These calculated values have been blurred a little, so none is exact.

Going by approximate r2SCAN+rVV10 with HSE06 band edges, the valence band offset E$_v$(Bi$_2$Te$_2$S) − E$_v$(SnS) for a SnS/Bi$_2$Te$_2$S heterobilayer (remark: this method failed a lab check: barrier for holes) should be about -0.61 eV.
Estimated valence band offset E$_v$(TeO$_2$) − E$_v$(AlOCl) for an AlOCl/TeO$_2$ heterobilayer (remark: this method failed a lab check: barrier for holes) (approximate r2SCAN+rVV10 with HSE06 band edges): 2.29 eV.
The approximate r2SCAN+rVV10 with HSE06 band edges result for the valence band offset E$_v$(ZrS$_2$) − E$_v$(MoSSe) of MoSSe on ZrS2 (remark: this method failed a lab check: barrier for holes) is -0.8 eV.
Checked the approximate r2SCAN+rVV10 with HSE06 band edges valence band offset E$_v$(HfSe$_2$) − E$_v$(WSi$_2$N$_4$) for a WSi$_2$N$_4$/HfSe$_2$ heterobilayer (remark: this method failed a lab check: barrier for holes) and got about 0.27 eV.
For a HfSe$_3$/WTeSe heterobilayer (remark: this method failed a lab check: barrier for holes), the approximate r2SCAN+rVV10 with HSE06 band edges valence band offset E$_v$(WTeSe) − E$_v$(HfSe$_3$) is about 0.36 eV.
The approximate r2SCAN+rVV10 with HSE06 band edges number for the valence band offset E$_v$(WSTe) − E$_v$(PtTeS) of a PtTeS/WSTe heterobilayer (remark: unreliable, as it has next to no gap; this method failed a lab check: barrier for holes) is 1.0 eV.
Result for a PtTeSe/MoTe$_2$ heterobilayer (remark: this method failed a lab check: barrier for holes), approximate r2SCAN+rVV10 with HSE06 band edges level, valence band offset E$_v$(MoTe$_2$) − E$_v$(PtTeSe): 0.71 eV.
The predicted valence band offset E$_v$(WSi$_2$N$_4$) − E$_v$(Bi$_2$Te$_2$Se) for a Bi$_2$Te$_2$Se/WSi$_2$N$_4$ heterobilayer (remark: this method failed a lab check: barrier for holes), using approximate r2SCAN+rVV10 with HSE06 band edges, is 0.14 eV.
For a HfSeS/PdS$_2$ heterobilayer (remark: this method failed a lab check: barrier for holes), the approximate r2SCAN+rVV10 with HSE06 band edges valence band offset E$_v$(PdS$_2$) − E$_v$(HfSeS) is -0.26 eV.
With the approximate r2SCAN+rVV10 with HSE06 band edges functional, the valence band offset E$_v$(CaFI) − E$_v$(BN) for BN on CaFI (remark: this method failed a lab check: barrier for holes) works out to -0.7 eV.
This section concerns a HfS$_2$/HfSe$_2$ heterobilayer (remark: this method failed a lab check: barrier for holes), whose valence band offset E$_v$(HfSe$_2$) − E$_v$(HfS$_2$) in approximate r2SCAN+rVV10 with HSE06 band edges is about 0.84 eV.
Method: approximate r2SCAN+rVV10 with HSE06 band edges; property: valence band offset E$_v$(Mo$_{0.25}$W$_{0.75}$S$_2$) − E$_v$(PtSeTe); structure: PtSeTe on Mo0.25W0.75S2 (remark: this method failed a lab check: barrier for holes); value: about -1.33 eV.
In the approximate r2SCAN+rVV10 with HSE06 band edges description of SiH on MoSi2N4 (remark: this method failed a lab check: barrier for holes), the valence band offset E$_v$(MoSi$_2$N$_4$) − E$_v$(SiH) is about -0.2 eV.
[approximate r2SCAN+rVV10 with HSE06 band edges] The valence band offset E$_v$(MoS$_2$) − E$_v$(HfNBr) for a HfNBr/MoS$_2$ heterobilayer (remark: this method failed a lab check: barrier for holes) is 0.99 eV.
The table lists the approximate r2SCAN+rVV10 with HSE06 band edges valence band offset E$_v$(SnSe$_2$) − E$_v$(LaOCl) for a LaOCl/SnSe$_2$ heterobilayer (remark: this method failed a lab check: barrier for holes) as 1.82 eV.
Approximate r2SCAN+rVV10 with HSE06 band edges predicts the valence band offset E$_v$(HfNCl) − E$_v$(PtO$_2$) for a PtO$_2$/HfNCl heterobilayer (remark: this method failed a lab check: barrier for holes) to be about 0.9 eV.
According to approximate r2SCAN+rVV10 with HSE06 band edges, the valence band offset E$_v$(HfS$_3$) − E$_v$(PtO$_2$) for a PtO$_2$/HfS$_3$ heterobilayer (remark: this method failed a lab check: barrier for holes) equals 2.0 eV.
We consider an InSe/CdPSe$_3$ heterobilayer (remark: this method failed a lab check: barrier for holes), for which the approximate r2SCAN+rVV10 with HSE06 band edges valence band offset E$_v$(CdPSe$_3$) − E$_v$(InSe) is 0.56 eV.
